Estimated by a model fitted to DFT

Within ML-estimated r2SCAN+rVV10, Cmcm YSi(010)/P6₃/mmc BaAgP(101̄2) (remark: this method failed a lab check: work of separation) is found to have an interfacial work of separation of 1.41 J m⁻². Within ML-estimated r2SCAN+rVV10, F-43m CdSe(100) on F-43m GaSb(100) is found to have an interfacial work of separation of 1.04 J m⁻². P2₁3 CoSi(110)/Fm3̄m CoO(100) was studied in ML-estimated r2SCAN+rVV10 (remark: this method failed a lab check: work of separation), where its interfacial work of separation equals 1.38 J m⁻². Within ML-estimated r2SCAN+rVV10, C2/m Ni₃Sn₄(001)/I4̄ Cu₂ZnGeTe₄(001) (remark: this method failed a lab check: work of separation) is found to have an interfacial work of separation of 1.37 J m⁻². Within ML-estimated r2SCAN+rVV10, Im-3m W(111) on Pm-3m AuZn(111) is found to have an interfacial work of separation of 4.17 J m⁻². Within ML-estimated r2SCAN+rVV10, Im3̄m W(111)/P4/nmm TaMoN(001) is found to have an interfacial work of separation of 2.68 J m⁻². P6/mmm CoSn(0001)/Fm3̄m CaTe(100) was studied in ML-estimated r2SCAN+rVV10 (remark: this method failed a lab check: work of separation), where its interfacial work of separation equals 1.05 J m⁻². Within ML-estimated r2SCAN+rVV10, Cmcm NbB(001) on C2/m CuAl(11-2) is found to have an interfacial work of separation of 3.89 J m⁻². Fm-3m TaC(100) on P4132 Mo3Al2C(100) was studied in ML-estimated r2SCAN+rVV10, where its interfacial work of separation equals 3.28 J m⁻². P4/mmm CuAu(101) on Pa-3 MgSe2(110) was studied in ML-estimated r2SCAN+rVV10 (remark: this method failed a lab check: work of separation), where its interfacial work of separation equals 1.18 J m⁻². Within ML-estimated r2SCAN+rVV10, Pm3̄m Ti₃InN(111)/P3̄m1 La₂O₂Se(0001) (remark: this method failed a lab check: work of separation) is found to have an interfacial work of separation of 1.72 J m⁻². Im-3m Cr(111) on Pmn21 Cu2ZnSiS4(010) was studied in ML-estimated r2SCAN+rVV10 (remark: this method failed a lab check: work of separation), where its interfacial work of separation equals 1.9 J m⁻². Ru(0001) on a ZrSi₂(001) substrate was studied in ML-estimated r2SCAN+rVV10 (remark: this method has passed no lab check, and failed one on pairs that react), where its interfacial work of separation equals 4.27 J m⁻². Within ML-estimated r2SCAN+rVV10, I4/mmm ZrAl₃(001)/I4₁md NbAs(001) is found to have an interfacial work of separation of 3.93 J m⁻². I4₁/amd Zr₉S₂(001)/Pm3̄m LiTl(100) was studied in ML-estimated r2SCAN+rVV10, where its interfacial work of separation equals 2.41 J m⁻². Within ML-estimated r2SCAN+rVV10, Fm3̄m VN(100)/P3̄m1 ZrSe₂(0001) (remark: this method failed a lab check: work of separation) is found to have an interfacial work of separation of 0.7 J m⁻². Within ML-estimated r2SCAN+rVV10, C2/c Pd₅B₂(100)/I4/mcm Mo₂B(101) is found to have an interfacial work of separation of 3.92 J m⁻². P4/mmm BaNb₇O₉(001)/P3₁21 BaZnO₂(011̄2) was studied in ML-estimated r2SCAN+rVV10 (remark: this method failed a lab check: work of separation), where its interfacial work of separation equals 1.5 J m⁻². Within ML-estimated r2SCAN+rVV10, I4̄2m Ag₂ZnSnS₄(001)/Fdd2 Sr₃As₄(010) is found to have an interfacial work of separation of 0.84 J m⁻². Ni(001) on a LaAlO₃(112̄0) substrate was studied in ML-estimated r2SCAN+rVV10 (remark: this method failed a lab check: a work of adhesion's change between two substrates), where its interfacial work of separation equals 1.61 J m⁻². Within ML-estimated r2SCAN+rVV10, R3̄m Bi(011̄2)/P4̄m2 AlGaAs₂(100) [zincblende (110)] (remark: this method failed a lab check: work of separation) is found to have an interfacial work of separation of 0.74 J m⁻². R3̄m RbTmO₂(0001)/P3̄m1 Pd₃P₂S₈(0001) was studied in ML-estimated r2SCAN+rVV10, where its interfacial work of separation equals 0.51 J m⁻². Within ML-estimated r2SCAN+rVV10, R-3m MoB2(10-11) on I41/amd YPO4(110) (remark: this method failed a lab check: work of separation) is found to have an interfacial work of separation of 1.11 J m⁻². Within ML-estimated r2SCAN+rVV10, R-3m KNdS2(0001) on R-3m Bi2Se3(0001) is found to have an interfacial work of separation of 0.31 J m⁻².